ML-hybrid DFT (HSE06) predicts that Ba2LuCd6S3O8 [P-62m, no. 189] has a predicted band gap of 0.00 eV. ML-hybrid DFT (HSE06) gives K3In2GeF9 [C2/m, no. 12] a predicted band gap of 3.58 eV.